Estimates only: a machine-learned model predicted what each named method would give, and no value below is a calculation or measurement. Some random noise has been added.

At the ML-HSE06 level, the binding energy (energy released when two neutral defects form a neutral pair) for the Bi-on-Mo substitution paired with a single Mn adatom at nearest-neighbour distance in monolayer MoSe2 is 2.2 eV.
Evaluating the relaxed separation energy per unit area for Na(110) on N-ended TaN(11-21) (ε-TaN structure) with 9.5e14 B atoms per square centimetre trapped beneath the film (remark: not checked against measurements) with ML-r2SCAN gives 1.46 J/m2.
This section concerns Ta on the Zr sublattice in the first coordination shell of a vacancy left by a missing Zr atom in ZrO2 (P21/c), whose neutral-state binding energy in ML-HSE06 is 3.59 eV.
For the dopant segregation energy for the Sn-on-Ge substitution at the interface between La5Si3 (relaxed from COD 1531377) and Ge(001) (remark: an idealized interface), the ML-r2SCAN value is 0.0 eV.
[ML-r2SCAN] The dopant segregation energy for Se at a site normally held by Si at the buried interface of Au3Zn (relaxed from COD 1510522)-covered Si(111) (remark: an idealized interface) is -1.7 eV.
The ML-r2SCAN functional places the segregation energy (negative when the best interface site is more stable than a site inside the semiconductor) for an interface between TaS2 and Si(001) containing the Mg-on-Si substitution (remark: an idealized interface) at -3.2 eV.
Note that the ML-r2SCAN interfacial segregation energy (energy at the preferred interface site, taking the semiconductor interior as zero) for the Zn-on-Si substitution at the junction of CuSe2 and Si(001) (remark: an idealized interface) is -1.6 eV.
Here the work of separation (relaxed separated slabs minus the joined interface, per unit area, with the impurity on its preferred side) for the Al3Sc(111)/C49-type TiSi2(001) boundary decorated with 1/4 ML of B (remark: this method has passed no lab check, and failed one on pairs that react) is given by ML-r2SCAN+rVV10 as 2.3 J/m2.
Modelling GaN (P63mc) with the C-on-N substitution sitting right next to the Ru interstitial with ML-HSE06, one finds that the binding energy (cost of moving the two defects far apart, all species neutral) is 3.3 eV.
[ML-HSE06] The pair stabilization energy (energy saved by combining two neutral defects into a neutral complex) for the nearest-neighbour configuration of an interstitial Au atom and the N_i defect in ZrO2 is about 1.93 eV.
Property: stepwise interstitial binding energy; system: the complex formed when O at an interstitial site joins the vacancy-centred Te4V cluster in germanium (remark: all defects neutral); ML-HSE06 value: 0.4 eV.
If you need the interstitial trapping energy for Ge (Fd-3m) containing an interstitial S atom attached to a dopant-vacancy complex of composition Sb4V (remark: all defects neutral), ML-HSE06 gives 0.1 eV.
